Surrogate-model predictions

ML-r2SCAN+rVV10 predicts that cubic actinium(111)/hexagonal beryllium oxide (10-10) (remark: this method failed a lab check: work of separation) has a W_sep of 0.87 J/m^2.
ML-r2SCAN+rVV10 predicts that hexagonal Ti2AlN(10-10)/cubic TiW(100) [bcc (100)] has a W_sep of 2.35 J/m^2.
ML-r2SCAN+rVV10 gives tetragonal VNi3(001)/monoclinic Ba3As14(010) (remark: this method failed a lab check: work of separation) a W_sep of 2.71 J/m^2.
ML-r2SCAN+rVV10 gives R-3m CuInO2(01-12) on F-43m DyNiSb(100) a W_sep of 1.97 J/m^2.
ML-r2SCAN+rVV10 gives Pnma IrSi(011) on Pm-3m Sr3SnO(100) a W_sep of 2.22 J/m^2.
ML-r2SCAN+rVV10 gives orthorhombic gallium(111)/orthorhombic Ti3B4(001) a W_sep of 3.03 J/m^2.
ML-r2SCAN+rVV10 predicts that tetragonal Cu2CdSnTe4(101)/tetragonal tin dioxide (110) has a W_sep of 1.12 J/m^2.
ML-r2SCAN+rVV10 gives tetragonal diplatinum silicide (100)/orthorhombic barium metaniobate (021) (remark: this method failed a lab check: work of separation) a W_sep of 0.74 J/m^2.
ML-r2SCAN+rVV10 predicts that hexagonal Mo2GaC(0001)/tetragonal ditantalum silicide (101) has a W_sep of 4.88 J/m^2.
ML-r2SCAN+rVV10 gives monoclinic Ni3Sn4(20-1)/monoclinic CuNbO3(110) (remark: this method failed a lab check: work of separation) a W_sep of 0.78 J/m^2.
ML-r2SCAN+rVV10 predicts that hexagonal osmium(10-11)/cubic ScPd3(100) has a W_sep of 4.55 J/m^2.
ML-r2SCAN+rVV10 predicts that tetragonal diplatinum silicide (100)/rhombohedral copper aluminum oxide (01-12) (remark: this method failed a lab check: work of separation) has a W_sep of 1.07 J/m^2.
ML-r2SCAN+rVV10 predicts that hexagonal Nb4AlC3(0001)/cubic sodium chloride (100) (remark: this method failed a lab check: work of separation) has a W_sep of 0.37 J/m^2.
ML-r2SCAN+rVV10 gives Pnnm CrB4(101) on Fm-3m NaCl(100) (remark: this method failed a lab check: work of separation) a W_sep of 0.51 J/m^2.
ML-r2SCAN+rVV10 gives tetragonal copper indium diselenide (101)/rhombohedral magnesium cyanamide (01-12) a W_sep of 0.43 J/m^2.
ML-r2SCAN+rVV10 gives cubic Co2MnAl(111)/cubic Co2MnGe(111) a W_sep of 6 J/m^2.